Estimates, from a fitted model

Columns: ML-estimated band gap [electron volts]; ML-estimated heat of formation [eV per atom]; ML-estimated melting temperature [K]; ML-estimated highest optical phonon frequency [cm⁻¹]; ML-estimated total thermal conductivity [W/(m K)]
CaV0.8P0.2O3: 1.66 -3.03 1900 960 1.92
Bi2 Co1 O6: 0.97 -1.07 1200 660 5.0
Ti2OBr2: 1.29 -1.93 1300 580 2.50
In3 S2 Se1: 1.67 -0.67 1100 300 2.66
Br3 Eu1 Rb1: 2.96 -2.26 960 160 0.83
FeNa0.08Ag0.92O2: 1.88 -1.20 1400 650 3.47
Ga2 S1: 1.44 -0.50 840 280 8.7
B8 N25 Nd15: 2.75 -1.53 1800 1400 3.44
BiSe0.94Te0.06I (Pnma): 1.26 -0.35 820 190 0.63
B1 H6 K1 O5: 6.60 -1.55 650 3500 1.37
SrLiB0.2Al0.8S3: 3.99 -1.75 1400 630 1.56
I4 K6 Se1: 3.61 -1.57 990 140 0.99
As2 Mg1 Sn1: 1.11 -0.37 1100 300 5.6
Rb0.98Cs0.02Cl: 8.35 -2.25 970 120 2.37
Al2Ag2Bi2S2.92O0.08Cl8: 2.19 -1.08 650 530 0.411
As1.4Sb0.6Se3: 1.45 -0.17 710 270 0.82
Be1 P2: 1.70 -0.44 1600 660 37.9
InP0.87Sb0.13: 1.04 -0.31 1200 320 11.4
Ge1 Mg1 Se4 Zn1: 2.27 -0.81 1100 310 1.68
Mg2SbN2.82O0.18: 2.79 -0.64 1700 760 12.1
Ba0.5Mn0.5Te: 1.65 -1.27 1500 180 1.24
MoI0.23Br0.77: 1.47 -0.44 950 320 1.63
Mn3 S6 Te1: 1.57 -0.63 1100 400 1.91
Sr3.33Sc0.67P3: 1.45 -1.33 1800 310 1.54